Output of a DFT surrogate for possibly hypothetical materials (not first-principles results):

formula & space group & method & predicted VBM–CBM gap [eV] \\
\hline
VTaLi$_2$S$_4$ & P-6m2, #187 & ML-DFT (r2SCAN) & 0.30 \\